Machine-learning estimates, not calculations

At the ML-estimated r2SCAN+rVV10 level, a film of I4̄3m Pd₁₆S₇ (110) on Fd3̄m PrMg₂ (110) shows a work of separation per unit area of 3.36 J m-2.
At the ML-estimated r2SCAN+rVV10 level, a film of Fd3̄m LaMg₂ (110) on Fm3̄m TiC (100) shows a work of separation per unit area of 2.15 J m-2.
At the ML-estimated r2SCAN+rVV10 level, a film of P6₃/mmc MnAs (101̄0) on P6/mmm YbSi₂ (112̄1) shows a work of separation per unit area of 1.77 J m-2.
At the ML-estimated r2SCAN+rVV10 level, a film of Fm3̄m InTe (111) on P2/c GdTaO₄ (010) (remark: this method failed a lab check: work of separation) shows a work of separation per unit area of 0.41 J m-2.
According to ML-estimated r2SCAN+rVV10, the interface between Ir (111) and NaCl (001) (remark: this method failed a lab check: a work of adhesion's change between two substrates) has an interface separation energy of 0.49 J m-2.
At the ML-estimated r2SCAN+rVV10 level, Fm-3m Al(100) on P63/mmc CuS(0001) shows a work of separation per unit area of 1.58 J m-2.
At the ML-estimated r2SCAN+rVV10 level, the interface between Li (110) and corundum-type Al₂O₃ (112̄0) (remark: this method failed a lab check: a work of adhesion's change between two substrates) shows an interface separation energy of 1.5 J m-2.
At the ML-estimated r2SCAN+rVV10 level, a film of C2/m TaSb₂ (001) on Pmc2₁ AlInN₂ (110) [wurtzite (10-10)] (remark: this method failed a lab check: work of separation) shows a work of separation per unit area of 2.29 J m-2.
At the ML-estimated r2SCAN+rVV10 level, a film of P4₂/mnm RuO₂ (110) on P6₃/mmc Sc₂O₂S (0001) (remark: this method failed a lab check: work of separation) shows a work of separation per unit area of 0.89 J m-2.
At the ML-estimated r2SCAN+rVV10 level, a film of F4̄3m BeSe (110) on R3̄ MgTiO₃ (0001) shows a work of separation per unit area of 0.45 J m-2.
According to ML-estimated r2SCAN+rVV10, R-3m Sr3P2O8(01-12) on P21/c Sr2B2O5(101) has a work of separation per unit area of 1.21 J m-2.
According to ML-estimated r2SCAN+rVV10, a film of Im3̄m Li (100) on I4₁/a SrMoO₄ (001) (remark: this method failed a lab check: work of separation) has a work of separation per unit area of 0.93 J m-2.
At the ML-estimated r2SCAN+rVV10 level, a film of I4/mmm TaNi₂ (112) on Pm3̄m CsBr (110) (remark: this method failed a lab check: work of separation) shows a work of separation per unit area of 0.84 J m-2.
At the ML-estimated r2SCAN+rVV10 level, a film of I4/mmm In (110) on P3̄m1 BaMg₂Sb₂ (101̄1) (remark: this method failed a lab check: work of separation) shows a work of separation per unit area of 0.63 J m-2.
At the ML-estimated r2SCAN+rVV10 level, a film of Pm3̄n Nb₃Sn (111) on P3̄m1 CaCd₂P₂ (0001) (remark: this method failed a lab check: work of separation) shows a work of separation per unit area of 2.6 J m-2.
At the ML-estimated r2SCAN+rVV10 level, Fm-3m LaTe(100) on P21/m ZrTe3(001) shows a work of separation per unit area of 1.21 J m-2.
According to ML-estimated r2SCAN+rVV10, a film of Cmcm HfGe₂ (010) on Pnma LaGaO₃ (001) (remark: this method failed a lab check: work of separation) has a work of separation per unit area of 2.14 J m-2.
At the ML-estimated r2SCAN+rVV10 level, Pnma CaSnO3(001) on Pm-3m SrTiO3(100) shows a work of separation per unit area of 1.47 J m-2.
At the ML-estimated r2SCAN+rVV10 level, Fd-3m LaRh2(110) on Pnma Co2Si(100) shows a work of separation per unit area of 3.95 J m-2.
At the ML-estimated r2SCAN+rVV10 level, a film of Fm3̄m Co₂MnSi (111) on Pm3̄m PdCu₃ (111) shows a work of separation per unit area of 3.3 J m-2.
At the ML-estimated r2SCAN+rVV10 level, R-3c Ti2O3(01-12) on Im-3m Fe(110) shows a work of separation per unit area of 2.9 J m-2.
According to ML-estimated r2SCAN+rVV10, a film of P6₃mc AlN (101̄0) on I4/mmm Na₂HgO₂ (001) has a work of separation per unit area of 1.06 J m-2.
At the ML-estimated r2SCAN+rVV10 level, P6/mmm MgB2(0001) on I41/a CaWO4(101) (remark: this method failed a lab check: work of separation) shows a work of separation per unit area of 0.83 J m-2.
At the ML-estimated r2SCAN+rVV10 level, R-3m Bi4Se3(0001) on R-3m B(10-11) (remark: this method failed a lab check: work of separation) shows a work of separation per unit area of 2.11 J m-2.
At the ML-estimated r2SCAN+rVV10 level, a film of Fm3̄m TiC (100) on Fm3̄m NaF (100) (remark: this method failed a lab check: work of separation) shows a work of separation per unit area of 0.33 J m-2.
At the ML-estimated r2SCAN+rVV10 level, a film of Fm3̄m Au (111) on C2/m Sr₂Ru₃O₁₀ (100) shows a work of separation per unit area of 0.66 J m-2.
According to ML-estimated r2SCAN+rVV10, a film of P4/nmm TaMoN (001) on Pm3̄n Mo₃Ge (100) has a work of separation per unit area of 2.5 J m-2.
According to ML-estimated r2SCAN+rVV10, a film of P4₁2₁2 Ti₅Si₄ (100) on P6₃/mmc NbSe₂ (0001) has a work of separation per unit area of 1.92 J m-2.
At the ML-estimated r2SCAN+rVV10 level, a film of Pbcn V₂C (010) on Fm3̄m PtIn₂ (111) shows a work of separation per unit area of 2.46 J m-2.
According to ML-estimated r2SCAN+rVV10, a film of Pm3̄m CoGa (110) on P4₂/ncm AuBr (001) (remark: this method failed a lab check: work of separation) has a work of separation per unit area of 0.44 J m-2.
According to ML-estimated r2SCAN+rVV10, Pm-3m NbO(100) on Pm-3m BaMoO3(111) has a work of separation per unit area of 2.68 J m-2.
According to ML-estimated r2SCAN+rVV10, a film of Pmmn Cu₃Sn (001) on P2₁2₁2 Pd₇Se₄ (110) has a work of separation per unit area of 2.06 J m-2.